Approximate values from a learned model for materials that may not exist.

rhombohedral VTi4NiS8 in R3m, No. 160, neutral nickel vacancy (Vac_Ni), at the Ni-rich extreme; ML-r2SCAN meta-GGA; formation energy: 0.26 eV
La3Ge2Si2 in C2/m; ML-r2SCAN meta-GGA; modulus of elasticity in shear: 43.6 GPa
KLi4TaO5 in P-1; ML-r2SCAN meta-GGA; CBM effective mass: 3.2 m₀
GaSb–In0.75Ga0.25As heterointerface on GaAs0.8125Sb0.1875(001); ML-HSE06 with spin–orbit coupling (remark: this method failed a lab check); conduction band offset of the second layer with respect to the first layer: -0.82 eV
rhombohedral AgMnY in R3c, No. 161; ML-r2SCAN meta-GGA; formation energy: -0.12 eV atom⁻¹
non-crystalline Nb0.61Te0.39O2.305; ML-r2SCAN with HSE06's shift (remark: a learned potential made the glass; this method failed a lab check); estimated band gap energy by the Tauc method: 3.75 eV
tetragonal Ta2O5 (ditantalum pentoxide) in P4/n, No. 85, neutral oxygen vacancy (VO), at the O-rich extreme; ML-r2SCAN meta-GGA; formation energy: 5.67 eV
MgZn4S5 in Cmc21, Mg on S's site, in the growth that favours it most; ML-r2SCAN with HSE06 band edges (remark: further charges may be stable); energy of defect formation with the Fermi level at the gap centre: 2.93 eV
orthorhombic WTiSi2 in Imm2, No. 44, (110)-oriented surface; ML-r2SCAN meta-GGA; WF: 4.49 eV
Rb2GeO3 in Cmc21; ML-r2SCAN meta-GGA; incompressibility: 40.1 GPa
Na2ZrO3 in Fddd, (100) surface, from the bulk band edges; ML-r2SCAN meta-GGA; E_vac − E_VBM: 5.32 eV
hexagonal Ag (metallic silver) in P63/mmc, No. 194, dilute limit of Cr doping; ML-r2SCAN meta-GGA; ΔH_sol (elemental solute reference): 0.75 eV
trigonal Ca3Al3TaSi2O14 (calcium tantalum aluminum silicate) in P321, No. 150, scandium-on-tantalum substitution (ScTa); ML-r2SCAN with HSE06 band edges (remark: further charges may be stable); ε(+/0) − Ev: 1.06 eV
monoclinic In2KRb3Br6 in C2/m, No. 12; ML-HSE06 hybrid DFT; estimated band gap Eg: 3.84 eV
PbTiO3–LaAlO3 heterointerface on Sr0.5Pb0.5TiO3(001); an ML model of a dielectric-dependent hybrid with spin–orbit coupling (remark: this method failed a lab check); valence band offset of the first layer with respect to the second layer: 1.08 eV
CaAl5 in P6/mmm; ML-r2SCAN meta-GGA; Drude plasma frequency: 6.81 eV
hexagonal Sn2Ga3La in P6mm, No. 183; ML-r2SCAN meta-GGA; Drude plasma frequency: 3.23 eV
orthorhombic GaAu3O4 in Cccm, No. 66; ML-HSE06 hybrid DFT; estimated band gap Eg: 0.46 eV
tetragonal Ca2ZnN2(001)/SiC(110) (F-43m) interface; ML-r2SCAN+rVV10 with HSE06 band edges; valence band offset of the film with respect to the substrate: 1.06 eV
a-HfO2 with a crystalline NbWC2 overlayer; ML-r2SCAN meta-GGA (remark: a learned potential made the glass; this method failed a lab check); effective metal work function: 4.17 eV
orthorhombic Al2CdSiN4 in Pnma, No. 62, cadmium self-interstitial (Cd_i), growth conditions giving the lowest defect formation energy; ML-r2SCAN with HSE06 band edges (remark: further charges may be stable); energy of defect formation with the Fermi level at the gap centre: 5.71 eV
tetragonal BiKTe2 in I41/amd, No. 141; ML-r2SCAN meta-GGA; electronic dielectric constant: 17.9
monoclinic C14H8Cu2Cl6O in C2/c, No. 15, Cl_O + O_Cl antisite pair, charge: 0; ML-r2SCAN+rVV10; antisite pair formation energy (nearby sites): 2.58 eV
rhombohedral RhSr in R-3m, No. 166, (0001)-oriented surface; ML-RPBE; ΔE_H (RPBE): -0.42 eV
Ta/β-Ga2O3(-201) Schottky contact; ML-r2SCAN with HSE06 band edges (remark: this method failed a lab check); electron Schottky barrier: -0.16 eV
rhombohedral Ru8Te13S3 in R3, No. 146; ML-r2SCAN meta-GGA; clamped-ion permittivity ε∞ computed with the r2SCAN functional: 18.0
R-3m SrSn2As2(0001) on Fd-3m Ge(100), fit 4; ML-r2SCAN+rVV10 with HSE06 band edges (remark: this method failed a lab check); electron Schottky barrier: 0.62 eV
In0.1875Ga0.8125As0.1875Sb0.8125–Al0.25Ga0.75As0.3125Sb0.6875 heterointerface on GaAs0.5P0.5(110); ML-HSE06 with spin–orbit coupling (remark: this method failed a lab check); conduction band offset of the second layer with respect to the first layer: 0.22 eV
Y6Pt2C in P21/c; ML-GGA-PBEsol; incompressibility: 72 GPa
a-Fe0.71Si0.1P0.19; ML-r2SCAN meta-GGA (remark: a learned potential made the glass); E_form: -0.15 eV atom⁻¹
cubic ZnS(111)A with an orthorhombic Fe3Al2Si4(001) overlayer; ML-r2SCAN+rVV10 (remark: this method failed a lab check); work of separation W_sep: 1.72 J m-2
orthorhombic FeMgLi2O4 in Pmn21, No. 31; ML-r2SCAN+U; formation energy: -2.06 eV atom⁻¹